Estimates for ideal, clean interfaces

[ML-r2SCAN+rVV10] P4/mmm CuAu (101) on top of P6₃/mmc Al₅C₃N (0001) (remark: this method failed a lab check: work of separation): W_sep = 1.46 J/m2